formula, space group, case, method, remark, result
MnMg4Sn, F-43m, -, "ML-r2SCAN, quasi-harmonic to first order", -, mean linear thermal expansion coefficient at 300 K from r2SCAN 22.2 ppm/°C
C14H32Br6P2Te, P-1, -, ML-r2SCAN+rVV10, -, compression modulus 11.7 GPa
amorphous Si19Ge6S44Te31, -, -, ML-r2SCAN+rVV10, a learned potential made the glass, density ρ 3.35 g/cc
AlP0.3125As0.6875/Si0.78125Ge0.125Sn0.09375 heterojunction (substrate: Si0.875Ge0.125(001)), -, -, ML-HSE06 with spin–orbit coupling, this method failed a lab check, valence band offset E_v(AlAs0.6875P0.3125) − E_v(Si0.78125Ge0.125Sn0.09375) -0.78 eV
C5H6OS, P212121, -, ML-r2SCAN+rVV10, -, hole effective mass 6.0 m₀
niobium(110)/cobalt disilicide (110) interface, -, -, ML-r2SCAN+rVV10, this method failed a lab check, separation work 4.49 J/m²
niobium (Nb), Fm-3m, (100) facet, ML-RPBE, -, RPBE adsorption energy of H -0.67 eV
niobium dihydride/zinc sulfide (110) interface, -, -, ML-r²SCAN, -, interface energy E_int 0.84 J/m²
Ba8CeHf3Se12S4, P2, "neutral Se vacancy, Se-rich", ML-r2SCAN+rVV10, -, formation energy 2.30 eV
orthorhombic bismuth indate (110) grown on trigonal Ag2BaS2(0001), -, -, ML-r2SCAN+rVV10 with HSE06 band edges, -, valence band offset E_v(BiInO3) − E_v(Ag2BaS2) -0.98 eV
BeCu/gallium phosphide (110) interface, -, -, ML-r²SCAN, -, interface energy E_int 1.28 J/m²
VNi2Ga on CdSe(10-10), -, -, ML-r²SCAN, -, interface energy E_int 0.64 J/m²
amorphous Ti69Si31 oxynitride with 37% N, -, -, ML-HSE06, a learned potential made the glass, estimated band gap (tail states included) 2.81 eV
Pd13In5, C2/m, "neutral point defect V_Pd, under palladium-rich conditions", ML-r²SCAN, -, formation energy 0.81 eV
(10-11)-oriented SrNiIn2 surface, P-31m, -, ML-r²SCAN, -, surface formation energy 0.79 J/m²
In0.4375Ga0.5625As0.125P0.875/Al0.5625Ga0.4375As on In0.3125Ga0.6875P(110), -, -, ML-HSE06 with spin–orbit coupling, this method failed a lab check, conduction band offset E_c(Al0.5625Ga0.4375As) − E_c(In0.4375Ga0.5625As0.125P0.875) 0.00 eV
(10-1)-oriented Bi(SO3)F surface, P2_1/m, from the bulk band edges, ML-HSE06, -, ionization energy 7.36 eV
HgMoO4, P2/c, (100) surface, ML-r²SCAN, -, r2SCAN-calculated hydrogen adsorption energy ΔE_H -0.27 eV
K7Cu3C4S2O12, R3, -, ML-r²SCAN, -, E_f -1.53 eV per atom
I4/mmm In(001) on Pm-3m LaPd3(100), -, -, ML-r2SCAN+rVV10, this method failed a lab check, ideal work of separation (W_sep) 2.96 J/m²
Zn0.625Cd0.375Te0.125Se0.875/germanium heterojunction (substrate: Hg0.6875Zn0.3125Se(001)), -, -, ML-HSE06 with spin–orbit coupling, this method failed a lab check, conduction band offset E_c(Ge) − E_c(Zn0.625Cd0.375Te0.125Se0.875) -0.25 eV
monolayer BiOCl on TaN(100), -, -, ML-r2SCAN+rVV10 with HSE06 band edges, this method failed a lab check, Φ_Bn -0.64 eV
AlGeO, P-3m1, "neutral O vacancy, O-rich", ML-r2SCAN+rVV10, -, formation energy 5.89 eV
(311)-oriented L21 Ni2VAl surface, -, -, ML-r²SCAN, -, r2SCAN-calculated hydrogen adsorption energy ΔE_H -0.84 eV